formula	symmetry	method	Young modulus [GPa]
YTa2AsO	P4/mmm	ML-r2SCAN meta-GGA	172
Co16Al14IrB	Cm	ML-DFT (PBEsol)	305
Ba3CuMg2	I4/mmm	ML-r2SCAN meta-GGA	25
CrIrGa2	P2_1/c	ML-r2SCAN meta-GGA	166
CuAlSi2N4	Pc	ML-r2SCAN+rVV10	332
Li2TeS2	C2/m	ML-r2SCAN+rVV10	38
Pb3SnTe4	Pm-3m	ML-r2SCAN meta-GGA	67
OSr2Rh	R3m	ML-r2SCAN+rVV10	55